Output of a DFT surrogate (not calculations).

Compound  Symmetry  System  Theory  Remark  Result
NbBiGa2  P4/mmm  -  ML-r2SCAN  -  elastic constant (C12) 63 GPa
NaP  P212121  Ge on P's site  ML-DD-RSH-CAM  further charges may be stable  transition level below conduction band (0/-1) 0.99 eV
Sr₂SiB₂O₇  No. 113  T = 300 K  ML-r2SCAN  -  tunnelling percent of conductivity 5.0
Sc₂SnMoO₈  No. 65  -  ML-r2SCAN  -  electron density of states mass 1.60 m_e